Neither calculated nor measured, every value below is a machine-learned model's estimate of what the named method would find. Some random noise has been added.

Based on ML-estimated r2SCAN+rVV10, the impurity-modified work of separation for monazite-type LaPO4(010) coated with Rh(001), with 8.1e14 atoms/cm² of S at the boundary (remark: this method failed a lab check: a work of adhesion's change between two substrates) is estimated at about 0.6 J/m².
The entry for the Co(0001)-on-rock salt-type BaO(001) interface carrying 0.60 ML of B (remark: not checked against measurements) records the ML-estimated r2SCAN interfacial work of separation as 2.66 J/m².
With the ML-estimated r2SCAN functional, the film-substrate work of separation (including relaxation, with the impurity remaining on the surface where it is more stable) for Ba(110) bonded to B-ended aluminium diboride-type VB2(0001) with N at a coverage of 1/3 ML in between (remark: not checked against measurements) works out to 2.16 J/m².
For the Ru(0001)/spinel-type MgGa2O4(001) boundary decorated with 2.9e14 C atoms per square centimetre (remark: not checked against measurements), the ML-estimated r2SCAN impurity-modified work of separation is 0.6 J/m2.
For an interface holding S at a coverage of 2/3 ML between In(101) and MgF2(110) (rutile structure) (remark: not checked against measurements), the ML-estimated r2SCAN work of separation is 0.4 J/m².
The table lists the ML-estimated r2SCAN interfacial work of separation (both surfaces relaxed, impurity retained by the one that binds it more strongly) for the Rh(001)/Si3N4(0001) (β-silicon nitride structure) junction incorporating 2.0e14 S atoms per square centimetre (remark: not checked against measurements) as about 1.45 J/m2.
What does ML-estimated r2SCAN give for the film-substrate work of separation (including relaxation, with the impurity remaining on the surface where it is more stable) of WSi-ended W5Si3(110) (W5Si3 structure) covered first with 0.12 ML of N and then with CoAl(110) (remark: not checked against measurements)? 2.5 J/m2.
What does ML-estimated r2SCAN+rVV10 give for the relaxed film-substrate work of separation of a film of V(110) on La2SiO5(-101) (X1 oxyorthosilicate structure) with F at an areal density of 9.7 nm^-2 at the interface (remark: this method failed a lab check: a work of adhesion's change between two substrates)? 0.90 J/m2.
For a system consisting of the Ru(0001)/LiF(001) (rock salt structure) interface after the addition of 9.2 atoms of B per square nanometre (remark: not checked against measurements), the ML-estimated r2SCAN relaxed film-substrate work of separation is about 0.4 J/m2.
ML-estimated r2SCAN+rVV10 puts the relaxed work of separation (cost per unit area of detaching the film, with the impurity on the more favourable face) for W(110)/monazite-type LaPO4(010) with N at 9.3 atoms per nm² between film and substrate (remark: this method failed a lab check: a work of adhesion's change between two substrates) at 0.8 J/m2.
In the ML-estimated r2SCAN description of the Cr(110)/orthorhombic perovskite-type YAlO3(001) boundary decorated with 1.3e15 C atoms per square centimetre (remark: not checked against measurements), the film-substrate work of separation (including relaxation, with the impurity remaining on the surface where it is more stable) is about 0.4 J/m2.
In the case of MgB2(10-11) (aluminium diboride structure) covered first with 4.9 Mn atoms per square nanometre and then with Tl(0001) (remark: this method has passed no lab check, and failed one on pairs that react), the relaxed work of separation from ML-estimated r2SCAN+rVV10 is about 1.9 J/m2.
The short answer is that the ML-estimated r2SCAN work of separation (relaxed, with the impurity staying on whichever surface gives the lower energy) for an overlayer of Pt(001) on IrO2(110) (rutile structure) with F at 10.0 atoms per nm² at the buried interface (remark: not checked against measurements) is about 1.21 J/m2.
